Formula & Symmetry & Method & Result \\
\hline
C₁₈H₉BO₃ & C2/c & ML-r2SCAN+rVV10 & effective mass of holes 6.2 m₀ \\
Rh₂S₆SiZn & I4₁/amd & ML-r2SCAN+rVV10 & effective mass of holes 1.90 m₀ \\
C₁₀H₂₄Br₂GeP₂ & C2/c & ML-r2SCAN+rVV10 & effective mass of holes 9.8 m₀ \\
N₃WY & P2₁/m & ML-r2SCAN meta-GGA & effective mass of holes 1.12 m₀ \\
H₆N₂O₂Si₄ & I4/mmm & ML-r2SCAN+rVV10 & effective mass of holes 2.28 m₀ \\
C₁₄H₉O₁₀S₂Yb & P1̄ & ML-r2SCAN+rVV10 & effective mass of holes 8.2 m₀ \\
slawsonite (strontium aluminosilicate) & - & ML-r2SCAN meta-GGA & effective mass of holes 14.2 m₀ \\
Cu₂InLaO₅ & P2₁/m & ML-r2SCAN+rVV10 & effective mass of holes 3.4 m₀ \\
MgO₅PdSr₂ & Cmc2₁ & ML-r2SCAN meta-GGA & effective mass of holes 3.01 m₀ \\
AgPS₂ & R3̄ & ML-r2SCAN, averaged at 300 K, over all directions & direction-averaged hole mass 2.04 m₀ \\
Nd₂O₅SSeZr₂ & P4̄m2 & ML-r2SCAN meta-GGA & effective mass of holes 0.83 m₀ \\
CdCl₃Cu & P2₁/c & ML-r2SCAN+rVV10 & effective mass of holes 9.2 m₀ \\
Ga₂O₆SrTi & C2/c & ML-r2SCAN meta-GGA & effective mass of holes 3.8 m₀ \\
Br₄Cl₃SSc₃ & P3m1 & ML-r2SCAN+rVV10 & effective mass of holes 2.15 m₀ \\
F₆Na₂Np & P321 & ML-r2SCAN+U & effective mass of holes 48 m₀ \\
Cs4K6Rb2HfTi3Br24 & P-1 & ML-r2SCAN+U+rVV10 & effective mass of holes 19.9 m₀ \\
Sr2MgH6 & P-3m1 & ML-r2SCAN meta-GGA & effective mass of holes 0.68 m₀ \\
F₈RuZr & P4/mmm & ML-r2SCAN+rVV10 & effective mass of holes 11.8 m₀ \\
Cl₆In₂Si & Fm3̄m & ML-r2SCAN+rVV10 & effective mass of holes 1.34 m₀ \\
As₉Mg₅PSi₅ & Pmmm & ML-r2SCAN+rVV10, without spin-orbit coupling, averaged at 300 K, over all directions & direction-averaged hole mass 0.49 m₀ \\
AmBr₆Cs₂Rb & Fm3̄m & ML-r2SCAN+rVV10 & effective mass of holes 6.6 m₀ \\
Nd2Re2O7(TeO3)2 & P63 & ML-r2SCAN meta-GGA & effective mass of holes 14.5 m₀ \\
O₇RbTa₂Tm & P4/mmm & ML-r2SCAN meta-GGA & effective mass of holes 2.59 m₀ \\
AlCd₂LiP₄Si & C2 & ML-r2SCAN+rVV10 & effective mass of holes 0.57 m₀ \\